Rough figures, taken from calculations and perturbed at random

Crystal; Space group; System; Theory; Result
Hf0.5Zr0.5O2 in hafnia's polar orthorhombic form, with Hf and Zr in alternate (001) planes; -; V_O-V_Zr pair; approximate HSE06; ε(-2/-3) measured down from the conduction band edge 0.44 eV
4H-SiC; P63mc; extra H atom between lattice sites as a nearest neighbour of a vacant C site; approximate HSE06; energy lowering upon pairing, v_C(+2) + H_i(+1) → v_C–H_i(+3) 0.49 eV